| compound | symmetry | theory | result |
|---|---|---|---|
| cubic Hf4TiCoNi6 | Pm-3m | ML-r2SCAN | average linear thermal expansion coefficient at 300 K 9.9 ppm/K |
| Y$_4$Sr$_3$S$_9$ | R$\bar{3}$ | ML-r2SCAN | average linear thermal expansion coefficient at 300 K 9.6 ppm/K |
| Zn$_2$Na$_2$Si$_2$P | Pm | ML-r2SCAN, quasi-harmonic to first order | direction-averaged linear expansion coefficient α$_L$(300 K) computed with the r2SCAN functional 19.1 ppm/K |
| GeW$_2$O$_6$ | Cc | ML-r2SCAN | average linear thermal expansion coefficient at 300 K 3.7 ppm/K |
| CoAsTe | Pbca | ML-r2SCAN+rVV10 | average linear thermal expansion coefficient at 300 K 9.6 ppm/K |
| Os$_4$Ni$_2$Sc$_3$ | C2/m | ML-r2SCAN, quasi-harmonic to first order | direction-averaged linear expansion coefficient α$_L$(300 K) computed with the r2SCAN functional 7.3 ppm/K |
| Ti2AlB6 | P6/mmm | ML-r2SCAN | average linear thermal expansion coefficient at 300 K 6.6 ppm/K |
| Al$_8$BeZn$_3$O$_{16}$ | P6$_3$mc | ML-r2SCAN, quasi-harmonic to first order | direction-averaged linear expansion coefficient α$_L$(300 K) computed with the r2SCAN functional 5.3 ppm/K |
| Tl3InO3 | P21/c | ML-r2SCAN, quasi-harmonic to first order | direction-averaged linear expansion coefficient α$_L$(300 K) computed with the r2SCAN functional 18.0 ppm/K |
| CoMnB$_2$ | I$\bar{4}$m2 | ML-r2SCAN, quasi-harmonic to first order | direction-averaged linear expansion coefficient α$_L$(300 K) computed with the r2SCAN functional 8.0 ppm/K |
| Zr3SiN | Cmcm | ML-r2SCAN | average linear thermal expansion coefficient at 300 K 6.8 ppm/K |
| Nb$_5$B$_6$ | Cmmm | ML-r2SCAN, quasi-harmonic to first order | direction-averaged linear expansion coefficient α$_L$(300 K) computed with the r2SCAN functional 5.1 ppm/K |
| SrV3Ga4Ge4 | Cmme | ML-r2SCAN | average linear thermal expansion coefficient at 300 K 13.5 ppm/K |
| Al$_2$Pd$_8$Ti | Immm | ML-r2SCAN, quasi-harmonic to first order | direction-averaged linear expansion coefficient α$_L$(300 K) computed with the r2SCAN functional 11.8 ppm/K |
| In$_5$Ca$_3$ | Cmcm | ML-r2SCAN, quasi-harmonic to first order | direction-averaged linear expansion coefficient α$_L$(300 K) computed with the r2SCAN functional 18.2 ppm/K |
| RhMgP | Pnma | ML-r2SCAN, quasi-harmonic to first order | direction-averaged linear expansion coefficient α$_L$(300 K) computed with the r2SCAN functional 13.0 ppm/K |
| Tm$_2$P | I4/mcm | ML-r2SCAN | average linear thermal expansion coefficient at 300 K 10.4 ppm/K |
| AuCu$_4$Zn$_3$Gd | Pm$\bar{3}$m | ML-r2SCAN | average linear thermal expansion coefficient at 300 K 16.9 ppm/K |
| Mg5Zn10Se12O3 | C2221 | ML-r2SCAN, quasi-harmonic to first order | direction-averaged linear expansion coefficient α$_L$(300 K) computed with the r2SCAN functional 6.5 ppm/K |
| ScPt3B | Pma2 | ML-r2SCAN, quasi-harmonic to first order | direction-averaged linear expansion coefficient α$_L$(300 K) computed with the r2SCAN functional 8.9 ppm/K |
| V6Zn2C | P-62m | ML-r2SCAN, quasi-harmonic to first order | direction-averaged linear expansion coefficient α$_L$(300 K) computed with the r2SCAN functional 8.4 ppm/K |
| Ti$_2$BiCsO$_6$ | R3 | ML-r2SCAN, quasi-harmonic to first order | direction-averaged linear expansion coefficient α$_L$(300 K) computed with the r2SCAN functional 9.8 ppm/K |
| HfTe$_2$ | P$\bar{3}$m1 | ML-r2SCAN+rVV10 | average linear thermal expansion coefficient at 300 K 14.6 ppm/K |
| Ni$_3$Zn$_2$O$_8$ | C2/m | ML-r2SCAN, quasi-harmonic to first order | direction-averaged linear expansion coefficient α$_L$(300 K) computed with the r2SCAN functional 6.5 ppm/K |